Within ML-r2SCAN+U, Ba4Mo3O10 [I4/mmm, No. 139] is found to have a hole DOS effective mass of 5 m_0. Rb3P7 [P41, No. 76] was studied in ML-r2SCAN+rVV10, where its hole DOS effective mass equals 11 m_0. Within ML-r2SCAN, RaTi(BO3)2 [R-3, No. 148] is found to have a hole DOS effective mass of 3.5 m_0. Within ML-r2SCAN+U, LiZr2Cr4AgO16 [I-4m2, No. 119] is found to have a hole DOS effective mass of 8 m_0. Within ML-r2SCAN+rVV10, MgBe4Se2S3 [P3m1, No. 156] is found to have a hole DOS effective mass of 2.1 m_0. Within ML-r2SCAN+U, LiFePS4 [Pnma] is found to have a hole DOS effective mass of 11 m_0. Cu2SiO3 [C2/c, No. 15] was studied in ML-r2SCAN, where its hole DOS effective mass equals 8 m_0. Within ML-r2SCAN, Ba2PuHfO6 [Fm-3m, No. 225] is found to have a hole DOS effective mass of 8 m_0. SrSc2O4 [Cmcm] was studied in ML-r2SCAN, where its hole DOS effective mass equals 4 m_0. Rb16Hg7MnF32 [P4/mmm, No. 123] was studied in ML-r2SCAN, where its hole DOS effective mass equals 8 m_0. Ca16Bi31ScO64 [Cm, No. 8] was studied in ML-r2SCAN+rVV10, where its hole DOS effective mass equals 3.6 m_0. Zr2N2S [Immm] was studied in ML-r2SCAN, where its hole DOS effective mass equals 1.2 m_0. RbZnInF6 [P-31c] was studied in ML-r2SCAN, where its hole DOS effective mass equals 27 m_0. Within ML-r2SCAN+rVV10, C16H32N8Si4PtSe4 [P-1, No. 2] is found to have a hole DOS effective mass of 8 m_0. YZnInTe3 [P21/m, No. 11] was studied in ML-r2SCAN+rVV10, where its hole DOS effective mass equals 0.9 m_0. Within ML-r2SCAN, K3Na(SeO3)2 [P-3, No. 147] is found to have a hole DOS effective mass of 9 m_0. Within ML-r2SCAN, Cs2Ti7SiGeO19 [P21/c] is found to have a hole DOS effective mass of 10 m_0. Within ML-r2SCAN, CsLiAgPS4 [I-4, No. 82] is found to have a hole DOS effective mass of 2.3 m_0. Within ML-r2SCAN+U, LaHf11O20 [P-1, No. 2] is found to have a hole DOS effective mass of 6 m_0. Na2Co3Sn2Pt3O14 [C2/m] was studied in ML-r2SCAN+U, where its hole DOS effective mass equals 6 m_0. C6H6N4S2 [P21/c, No. 14] was studied in ML-r2SCAN+rVV10, where its hole DOS effective mass equals 7 m_0. TlCaUCl6 [P312] was studied in ML-r2SCAN+U+rVV10, where its hole DOS effective mass equals 25 m_0. Within ML-r2SCAN, Cs2Pd(OH)6 [R-3] is found to have a hole DOS effective mass of 15 m_0. MgLa2S4 [Fd-3m, No. 227] was studied in ML-r2SCAN, where its hole DOS effective mass equals 5 m_0. Within ML-r2SCAN+rVV10, Ba4MgIn2Se8 [R-3c] is found to have a hole DOS effective mass of 2.7 m_0. C7H5CuN6S [P21/c] was studied in ML-r2SCAN+rVV10, where its hole DOS effective mass equals 8 m_0. Within ML-r2SCAN, K4Bi2O5 [Cm, No. 8] is found to have a hole DOS effective mass of 8 m_0. HSO3Cl [P212121] was studied in ML-r2SCAN+rVV10, where its hole DOS effective mass equals 11 m_0. Within ML-r2SCAN, Na3Ca2TaO6 [Fddd, No. 70] is found to have a hole DOS effective mass of 8 m_0. MgHf2N2S2 [Pc] was studied in ML-r2SCAN, where its hole DOS effective mass equals 1.0 m_0. Within ML-r2SCAN, Ba8V3SbP8O40 [C2/c, No. 15] is found to have a hole DOS effective mass of 12 m_0. Fe5(RuO4)4 [P-1, No. 2] was studied in ML-r2SCAN+U, where its hole DOS effective mass equals 5 m_0.